- Pd2As/InAs (110) interface: ML-r2SCAN with HSE06 band edges (remark: this method failed a lab check) electron barrier -0.34 eV